- monoclinic Rb3MoF6 (P21/c, No. 14), at T = 300 K: ML-r²SCAN+U phonon thermal conductivity parallel to c 0.63 W m-1 K-1
- rhombohedral CoMgO2 (R-3m, No. 166), at T = 300 K: ML-r²SCAN+U phonon thermal conductivity parallel to c 17.8 W m-1 K-1
- monoclinic Cs2CeY2S6 (C2/m, No. 12), at T = 300 K: ML-r²SCAN+rVV10 phonon thermal conductivity parallel to c 1.13 W m-1 K-1
- orthorhombic SrGaO(BO3) (Pnma, No. 62), at T = 300 K: ML-r²SCAN phonon thermal conductivity parallel to c 2.75 W m-1 K-1
- orthorhombic Ca3GaN3 (Cmcm, No. 63), at T = 300 K: ML-r²SCAN phonon thermal conductivity parallel to c 6.5 W m-1 K-1
- rhombohedral InHf2(PO4)3 (R-3c, No. 167), at T = 300 K: ML-r²SCAN phonon thermal conductivity parallel to c 1.07 W m-1 K-1
- SrSiSeO6 (P312), at 300 K: ML-r²SCAN phonon thermal conductivity parallel to c 7.5 W m-1 K-1
- monoclinic NiPdCl4 (P2/m, No. 10), at T = 300 K: ML-r²SCAN+U+rVV10 phonon thermal conductivity parallel to c 1.30 W m-1 K-1
- orthorhombic InSbO4 (Cmmm, No. 65), at T = 300 K: ML-r²SCAN+U phonon thermal conductivity parallel to c 43 W m-1 K-1
- orthorhombic CrAsO4 (Cmmm, No. 65), at T = 300 K: ML-r²SCAN+U phonon thermal conductivity parallel to c 71 W m-1 K-1
- tetragonal HfFe6W3S14 (I4/mmm, No. 139), at T = 300 K: ML-r²SCAN+rVV10 phonon thermal conductivity parallel to c 2.29 W m-1 K-1
- tetragonal MgZrFe2Bi2 (I-42d, No. 122), at T = 300 K: ML-r²SCAN phonon thermal conductivity parallel to c 4.3 W m-1 K-1
- orthorhombic ordered Ga0.5Al0.5As0.5P0.5 (I212121, No. 24), at T = 300 K: ML-r²SCAN phonon thermal conductivity parallel to c 34.6 W m-1 K-1
- monoclinic CsPuF5 (C2/c, No. 15), at T = 300 K: ML-r²SCAN phonon thermal conductivity parallel to c 0.85 W m-1 K-1
- NiNbAsO6 (P-31c), at 300 K: ML-r²SCAN+U phonon thermal conductivity parallel to c 4.8 W m-1 K-1
- orthorhombic Cu3MoN4 (Pmn21, No. 31), at T = 300 K: ML-r²SCAN phonon thermal conductivity parallel to c 12.6 W m-1 K-1
- orthorhombic ZnInRhO4 (Imma, No. 74), at T = 300 K: ML-r²SCAN phonon thermal conductivity parallel to c 20.4 W m-1 K-1
- rhombohedral Mg2CoSc3S8 (R-3m, No. 166), at T = 300 K: ML-r²SCAN phonon thermal conductivity parallel to c 9.6 W m-1 K-1
- monoclinic Ca4H2SeS4 (Pm, No. 6), at T = 300 K: ML-r²SCAN+rVV10 phonon thermal conductivity parallel to c 2.33 W m-1 K-1
- orthorhombic LiGaSnS4 (Imma, No. 74), at T = 300 K: ML-r²SCAN phonon thermal conductivity parallel to c 4.9 W m-1 K-1
- rhombohedral F (R-3m, No. 166), at T = 300 K: ML-r²SCAN phonon thermal conductivity parallel to c 3.45 W m-1 K-1
- trigonal Zn3SeS2 (P-3m1, No. 164), at T = 300 K: ML-r²SCAN+rVV10 phonon thermal conductivity parallel to c 1.82 W m-1 K-1
- trigonal InGeSe3 (P-31m, No. 162), at T = 300 K: ML-r²SCAN+rVV10 phonon thermal conductivity parallel to c 1.28 W m-1 K-1
- rhombohedral Zn2FeOsO6 (R3, No. 146), at T = 300 K: ML-r²SCAN+U phonon thermal conductivity parallel to c 4.5 W m-1 K-1
- triclinic Cs2BaThSe4 (P-1, No. 2), at T = 300 K: ML-r²SCAN+rVV10 phonon thermal conductivity parallel to c 1.00 W m-1 K-1
- monoclinic Li2FeSiS4 (Pc, No. 7), at T = 300 K: ML-r²SCAN phonon thermal conductivity parallel to c 8.1 W m-1 K-1
- Ba8Hf2MgF26 (Imm2), at 300 K: ML-r²SCAN phonon thermal conductivity parallel to c 0.85 W m-1 K-1
- HCrF5 (P-1), at 300 K: ML-r²SCAN phonon thermal conductivity parallel to c 2.48 W m-1 K-1
- monoclinic ordered K6Ba0.5Sr0.5Zn2Bi4 (C2/c, No. 15), at T = 300 K: ML-r²SCAN+rVV10 phonon thermal conductivity parallel to c 0.44 W m-1 K-1
- Ag2FeSiTe4 (P63/mmc), at 300 K: ML-r²SCAN+rVV10 phonon thermal conductivity parallel to c 0.69 W m-1 K-1
- orthorhombic CdI2 (Pbca, No. 61), at T = 300 K: ML-r²SCAN+rVV10 phonon thermal conductivity parallel to c 0.37 W m-1 K-1
- monoclinic SbO(PO4) (C2/c, No. 15), at T = 300 K: ML-r²SCAN phonon thermal conductivity parallel to c 8.3 W m-1 K-1